Rough figures, taken from calculations and perturbed at random

| formula | space group | system | method | remark | result |
|---|---|---|---|---|---|
| Al2O3 | #167 | O-vacancy-assisted migration of O-site C, corundum, q=-2 | approximate r2SCAN | At the highest saddle the closed shell isn't the lowest electronic state | migration barrier (in all three dimensions) 4.27 eV |
| Y2O3 | #206 | Ar diffusing interstitially, bixbyite, q=0 | approximate HSE06 | - | migration barrier (in all three dimensions) 1.27 eV |
| Y3Al5O12 | Ia-3d | Ar migration by the interstitial mechanism, garnet, charge 0 | approximate r2SCAN | In r2SCAN a form with the displaced host atom further from the guest, or the host further rearranged, lies up to 0.5 eV below the lowest compact form | migration barrier (in all three dimensions) 0.77 eV |
| YOF | #166 | H diffusing interstitially, rhombohedral, q=+1 | approximate HSE06 | - | migration barrier (within the (0 0 1) plane) 0.11 eV |
| WSe2 | #194 | Ti diffusing interstitially, bulk 2H, q=+2, unpaired electrons: 2 | approximate r2SCAN | r2SCAN's barrier changed by -0.13 eV from the smaller supercell to the larger, so it may not be converged in the cell's size | migration barrier (within the (0 0 1) plane) 0.99 eV |
| SiO2 | #154 | Br diffusing interstitially, α-quartz, q=+1 | approximate r2SCAN | - | migration barrier (along [0 0 1]) 0.4 eV |
| Si2N2O | #36 | Mn diffusing interstitially, orthorhombic, q=0, unpaired electrons: 3 | approximate r2SCAN | In HSE06 the form with 5 unpaired electrons is 0.12 eV lower, and its own barrier is 0.47 eV | migration barrier (along [0 0 1]) 0.15 eV |
| Si3N4 | #176 | Mg diffusing interstitially, β-phase, q=+2 | approximate r2SCAN | - | migration barrier (along [0 0 1]) 0.16 eV |
| TiO2 | #136 | Ti-vacancy-assisted migration of Ti-site Y, rutile, q=-5 | approximate HSE06 | The guest and the vacancy have formal charges of one sign, so they may repel, and be kept together only by the definition | migration barrier (along [0 0 1]) 2.09 eV |
| ZnS | #216 | O diffusing interstitially, zinc-blende, q=-2 | approximate r2SCAN | - | migration barrier (in all three dimensions) 1.76 eV |
| AlN | - | Au diffusing interstitially, q=+1 | approximate HSE06 | - | migration barrier (within the (0 0 1) plane) 1.1 eV |
| ZnTe | F-43m | Al migration by the interstitial mechanism, zinc-blende, charge +3 | approximate r2SCAN | In r2SCAN a form with the displaced host atom further from the guest, or the host further rearranged, lies up to 0.5 eV below the lowest compact form | migration barrier (in all three dimensions) 0.87 eV |
| HfSiO4 | I41/amd | Ru migration by the interstitial mechanism, zircon-type, charge +1, unpaired electrons: 1 | approximate r2SCAN | If the spin changes on the way, to 3 unpaired electrons, the barrier in r2SCAN could be as low as 1.05 eV; If the spin changes on the way, to 3 unpaired electrons, the barrier in HSE06 could be as low as 1.08 eV | migration barrier (along [0 0 1]) 1.27 eV |
| La2O3 | #164 | Zr diffusing interstitially, hexagonal, q=+4 | approximate r2SCAN | - | migration barrier (within the (0 0 1) plane) 1.51 eV |
| MoS2 | #194 | As diffusing interstitially, bulk 2H, q=0, unpaired electrons: 1 | approximate r2SCAN | r2SCAN's barrier changed by -0.16 eV from the smaller supercell to the larger, so it may not be converged in the cell's size; By r2SCAN's final energies the form with 3 unpaired electrons is 0.04 eV lower, but its own barrier failed a test | migration barrier (within the (0 0 1) plane) 0.19 eV |
| BAs | F-43m | O migration by the interstitial mechanism, zinc-blende, charge 0 | approximate r2SCAN | - | migration barrier (in all three dimensions) 2.39 eV |
| SiC | F-43m | Ag migration by the interstitial mechanism, 3C, charge +1 | approximate r2SCAN | - | migration barrier (in all three dimensions) 0.82 eV |
| Co | P63/mmc | Ag migration by the vacancy mechanism, hcp, on Co's site, paired with a vacancy of Co | approximate r2SCAN | - | migration barrier (within the (0 0 1) plane) 0.81 eV |
| TiSi2 | Fddd | Pd migration by the vacancy mechanism, C54, on Ti's site, paired with a vacancy of Ti | approximate r2SCAN | - | migration barrier (in all three dimensions) 4.19 eV |
| In2O3 | #206 | K diffusing interstitially, bixbyite, q=+1 | approximate HSE06 | - | migration barrier (in all three dimensions) 1.79 eV |
| ordered Si0.5Ge0.5 | #216 | Cu diffusing interstitially, ordered zinc-blende, q=+1 | approximate r2SCAN | The lowest form's or the saddle's largest moves, in the smaller cell and then in HSE06, add up to over 0.8 Å, so HSE06's value is less sure | migration barrier (in all three dimensions) 0.5 eV |
| Ta | #229 | Ta-vacancy-assisted migration of Ta-site Mn, bcc | approximate r2SCAN | - | migration barrier (in all three dimensions) 1.35 eV |
| SrTiO3 | #140 | Mo diffusing interstitially, tetragonal, q=+6 | approximate r2SCAN | In r2SCAN a form with the displaced host atom further from the guest, or the host further rearranged, lies up to 0.1 eV below the lowest compact form | migration barrier (in all three dimensions) 3.59 eV |
| Mo | - | Mo-vacancy-assisted migration of Mo-site Cu | approximate r2SCAN | - | migration barrier (in all three dimensions) 1.8 eV |
| ZnSe | - | Zn-vacancy-assisted migration of Zn-site Sn, q=0 | approximate r2SCAN | - | migration barrier (in all three dimensions) 1.17 eV |
| SnO2 | #136 | F diffusing interstitially, rutile, q=-1 | approximate HSE06 | - | migration barrier (along [0 0 1]) 0.05 eV |
| BN | #216 | Ar diffusing interstitially, zinc-blende, q=0 | approximate r2SCAN | - | migration barrier (in all three dimensions) 0.73 eV |
| SnO | #129 | Pt diffusing interstitially, tetragonal, q=0 | approximate r2SCAN | - | migration barrier (within the (0 0 1) plane) 0.75 eV |
| InGaZnO4 | P2/m | Br migration by the interstitial mechanism, ordered crystalline, charge -1 | approximate r2SCAN | r2SCAN's barrier changed by -0.40 eV from the smaller supercell to the larger, so it may not be converged in the cell's size; In r2SCAN another form that isn't compact lies up to 0.2 eV below the one that the barrier counts from | migration barrier (along [0 1 0]) 1.1 eV |
| GeO2 | #152 | Ti diffusing interstitially, α-quartz, q=+4 | approximate r2SCAN | - | migration barrier (along [0 0 1]) 0.76 eV |
| CoSi2 | Fm-3m | As migration by the vacancy mechanism, fluorite-type, on Si's site, paired with a vacancy of Si | approximate r2SCAN | - | migration barrier (in all three dimensions) 2.5 eV |
| GaAs | F-43m | Sn migration by the vacancy mechanism, zinc-blende, on Ga's site, paired with a vacancy of Ga, charge -2 | approximate r2SCAN | - | migration barrier (in all three dimensions) 2.09 eV |